Surrogate-model predictions

Crystal  Space group  System  Method  Result
HfZrO4  Pc  Na-Zn pair (Na_i–Zn_Hf), ordered alloy  surrogate HSE06  complex binding energy for E_F at midgap (energy released on pairing) 1.12 eV
4H-SiC  P63mc  Sn-Sc pair (Sn_C–Sc_Si)  surrogate HSE06  complex binding energy for E_F at the VBM (energy released on pairing) 1.53 eV
monoclinic HfO2  P21/c  F-Mo pair (F_i–Mo_Hf)  ML-estimated HSE06  complex binding energy for Mo_Hf• + F_i′ -> (Mo_Hf–F_i)× (energy released on pairing) 0.37 eV
wurtzite GaN  P63mc  interstitial Cl next to interstitial Ga  ML-HSE06  complex binding energy for E_F at midgap (energy released on pairing) 0.43 eV
beta-Ga2O3  C2/m  P on Ga's site next to interstitial O  ML-estimated HSE06  complex binding energy for neutral defects (energy released on pairing) 3.21 eV
sapphire (Al2O3)  -  N-Cl pair (N_i–Cl_i)  estimated HSE06  complex binding energy for Cl_i• + N_i• -> (Cl_i–N_i)•• (energy released on pairing) 0.92 eV